Learned estimates of DFT results (not calculations)

ML-DFT-PBEsol predicts that YMg₂Sc₄AsC₈ [P3m1] has a formation enthalpy of -0.43 eV atom⁻¹.